Estimates, from a fitted model

For each compound: ML-estimated elastic stiffness c_44 [GPa]; ML-estimated formation enthalpy [eV/atom]; ML-estimated Young's modulus E [GPa]; ML-estimated polycrystalline bulk modulus [GPa]
DyTiV, 25.4, 0.01, 73, 72
VB1.8706Si0.1194, 211, -0.69, 509, 245
Pt3Si, 72, -0.59, 183, 242
cubic Tm2Zr0.8Hf1.2O7 (Fd-3m), 95, -3.9, 236, 168
Nb0.91N0.09, 41.0, -0.22, 146, 195
Sr0.71As0.29F2.24, 24.0, -3.5, 59, 49.0
Zr0.93Ce0.07O2, 70, -3.8, 214, 167
AgEuInSSe2, 16.7, -1.1, 50, 43.6
Si2C, 133, -0.13, 310, 171
Ca0.12Mn2.43Al1.9602In0.0198Fe0.47Si3O12, 96, -2.9, 233, 178
CsF3Mg, 23.4, -3.6, 65, 44.4
K0.97Rb0.03I, 3.60, -1.7, 14.6, 12.1
ScMo2 (Fd-3m), 58, -0.05, 150, 175
Cu5GeSi2, 59, -0.06, 153, 125
La0.7Y0.3VO4, 39.1, -3.2, 109, 110
CsRh, 3.83, 0.22, 17.3, 17.6
Rh0.46Mo0.54, 119, -0.17, 336, 269
F4Ir, 18.4, -1.5, 42.6, 31.6
Ru0.58Rh0.42, 151, 0.00, 395, 288
ZrGeF6 (R-3), 14.3, -3.2, 41.0, 25.2
rhombohedral Al3AsTe3 (R3m), 26.0, -0.63, 53, 39.8
CaZn2P5, 39.1, -0.55, 101, 63
CPt3, 49.0, 0.12, 155, 238
AlNi2, 94, -0.49, 186, 172